# Values estimated by a neural network for real and hypothetical materials (not first-principles results)

At the ML-r2SCAN level, MgTi6N in P4/mmm shows a bulk modulus of 113 GPa.
According to ML-r2SCAN, W2Tc5P2 in I4mm has a G-modulus of 124 GPa.
At the ML-r2SCAN with HSE06 band edges level, Sr5Ge3 in contact with diamond(100) (remark: this method failed a lab check) shows an n-type Schottky barrier of 4.16 eV.
According to ML-HSE06, Ag3InHfO5 in Cmc21 has an electronic dielectric constant of 4.63.